Machine-learning estimates, not calculations

We ran ML-estimated r2SCAN+rVV10 on Fm-3m LiBr(110) on F-43m BAs(110) and found that its work of interfacial separation is 0.3 J/m2.

When Fm-3m ZrB12(111) on P6/mmm SrPd5(11-21) is calculated with ML-estimated r2SCAN+rVV10, the work of interfacial separation is 3.7 J/m2.

When tetragonal SrGa4(112)/cubic PbS(110) is calculated with ML-estimated r2SCAN+rVV10 (remark: this method failed a lab check: work of separation), the work of interfacial separation is 0.9 J/m2.

When face-centered cubic Pt(100)/cubic MgAg(111) is calculated with ML-estimated r2SCAN+rVV10, the work of interfacial separation is 4 J/m2.